Surrogate-model predictions

diamond cubic elemental silicon (space group #227), complex formed by an interstitial Fe atom and a vacancy by surrogate HSE => E_bind (V_Si (q = -1) + Fe_i (q = +1) → (V_Si–Fe_i) (q = 0), positive means attraction) 2.1 eV
BN (boron nitride) (space group #216), complex formed by a substitutional W impurity at the B site and a substitutional Si impurity at the N site by ML-estimated HSE => E_bind (neutral pair from neutral constituents, positive means attraction) 4.2 eV
rock-salt magnesium monoxide, migration of the I interstitial, charge state -1 by estimated r²SCAN => migration barrier 1.69 eV
zinc-blende indium monophosphide (space group #216), complex formed by an interstitial Li atom and a substitutional Cl impurity at the P site by surrogate HSE => E_bind (neutral pair from neutral constituents, positive means attraction) 0.17 eV